Surrogate-model predictions for possibly hypothetical materials

ML-r2SCAN+rVV10 shifted to the HSE06 gap run on GdZr2V2Ga2Bi3O18 (P1) finished: refractive index at a wavelength of 589 nm = 2.2
ML-r2SCAN+rVV10 shifted to the HSE06 gap run on Na2ZnICl3 (Pnma) finished: refractive index at a wavelength of 589 nm = 1.7
ML-r2SCAN shifted to the HSE06 gap run on FeNd7O4S8 (Pbam) finished: refractive index at a wavelength of 589 nm = 2.6
ML-r2SCAN shifted to the HSE06 gap run on PuAs2O8 (C2/m) finished: refractive index at a wavelength of 589 nm = 2.0
ML-r2SCAN+rVV10 shifted to the HSE06 gap run on Rb2InPaSe4 (P2/m) finished: refractive index at a wavelength of 589 nm = 2.7
ML-r2SCAN shifted to the HSE06 gap+SOC run on O2TeSeCl2 (P3m1) finished: refractive index at a wavelength of 589 nm = 2.4
ML-r2SCAN shifted to the HSE06 gap+SOC run on Mg2CaBaFrF9 (R3m) finished: refractive index at a wavelength of 589 nm = 1.5
ML-r2SCAN shifted to the HSE06 gap run on HfFe5Y3O14 (P321) finished: refractive index at a wavelength of 589 nm = 2.1
ML-r2SCAN+U+rVV10 shifted to the HSE06 gap run on CaRb3Br5 (I4/mcm) finished: refractive index at a wavelength of 589 nm = 1.7
ML-r2SCAN shifted to the HSE06 gap run on PrOCl (P4/nmm) finished: refractive index at a wavelength of 589 nm = 2.0
ML-r2SCAN shifted to the HSE06 gap run on CsIO4 (I41/a) finished: refractive index at a wavelength of 589 nm = 1.7
ML-r2SCAN+rVV10 shifted to the HSE06 gap run on Bi2Al2BaTe7O2 (C2/m) finished: refractive index at a wavelength of 589 nm = 4.3
ML-r2SCAN shifted to the HSE06 gap run on ReNaO4 (P-1) finished: refractive index at a wavelength of 589 nm = 1.9
ML-r2SCAN+rVV10 shifted to the HSE06 gap run on C10H20ClAsO3 (Cc) finished: refractive index at a wavelength of 589 nm = 1.6
ML-r2SCAN+U shifted to the HSE06 gap run on Co2P12I3Br3O48 (P1) finished: refractive index at a wavelength of 589 nm = 1.9
ML-r2SCAN+rVV10 shifted to the HSE06 gap run on V2InCsSe6S (C2) finished: refractive index at a wavelength of 589 nm = 3.2